1. triclinic Ga2Tl3Si3AsO12 (P-1, no. 2): ML-r²SCAN ε_∞ (r2SCAN) 3.26
2. NaZnPO4 (P21/c): ML-r²SCAN electronic dielectric constant 2.43
3. monoclinic magnesium tantalum oxide MgTa2O5 (C2, no. 5): ML-PBEsol+U electronic dielectric constant 7.05
4. cubic zirconium cobalt antimonide ZrCoSb (F-43m, no. 216): ML-r²SCAN electronic dielectric constant 16.9
5. tetragonal thallium manganese fluoride Tl3Mn2F7 (I4/mmm, no. 139): ML-r2SCAN+U and HSE06 electronic dielectric constant 3.11
6. trigonal MnCdTeO6 (P312, no. 149): ML-HSE electronic dielectric constant 4.48
7. Bi2Mg4O9 (P-3c1): ML-r²SCAN electronic dielectric constant 4.28
8. Cu3NbOS3 (R3m): ML-r²SCAN electronic dielectric constant 6.17
9. triclinic strontium lutetium copper selenide SrLuCuSe3 (P1, no. 1): ML-HSE electronic dielectric constant 6.31
10. trigonal GeTiO4 (P3_121, no. 152): ML-HSE electronic dielectric constant 2.86
11. orthorhombic strontium bismuth oxide Sr2Bi2O5 (Cmce, no. 64): ML-HSE electronic dielectric constant 4.45
12. orthorhombic In2GeS (C222, no. 21): ML-r2SCAN and r2SCAN+rVV10 electronic dielectric constant 12.4
13. monoclinic SrTeF6 (Pc, no. 7): ML-r²SCAN electronic dielectric constant 2.48
14. orthorhombic barium beryllium telluride Ba2BeTe3 (Pnma, no. 62): ML-r²SCAN ε_∞ (r2SCAN) 6.24
15. monoclinic AgAl3Mg6Li2Te12 (P2_1/m, no. 11): ML-r2SCAN and r2SCAN+rVV10 electronic dielectric constant 5.72
16. orthorhombic strontium tin selenide Sr3SnSe4 (Pmn2_1, no. 31): ML-r2SCAN and r2SCAN+rVV10 electronic dielectric constant 6.40
17. rhombohedral ordered KAl1.2Ga0.8TlCl8 (R-3, no. 148): ML-r2SCAN and r2SCAN+rVV10 electronic dielectric constant 2.81
18. rhombohedral copper gallium oxide CuGaO2 (R-3m, no. 166): ML-r2SCANh electronic dielectric constant 4.93
19. rhombohedral lithium barium vanadium nitride Li3Ba2VN4 (R3m, no. 160): ML-HSE electronic dielectric constant 5.50
20. Cd2P2O7 (C2/c): ML-HSE electronic dielectric constant 2.87
21. cubic iron tin selenide FeSn3Se (Pm-3m, no. 221): ML-HSE electronic dielectric constant 19.1
22. MgMoO4 (C2/m): ML-HSE electronic dielectric constant 3.04
23. monoclinic La2BaO3Se (C2/m, no. 12): ML-r²SCAN ε_∞ (r2SCAN) 4.54
24. cubic Lu2Ge2O7 (Fd-3m, no. 227): ML-r²SCAN ε_∞ (r2SCAN) 4.06